ML estimates for possibly hypothetical materials (not first-principles results):

[ML-r2SCAN meta-GGA] BiAcO3 [P63/mmc, hexagonal]: predicted Eg = 2.29 eV
[ML-r2SCAN meta-GGA] MoMn2GeC [P4/mbm, tetragonal]: predicted Eg = 0.00 eV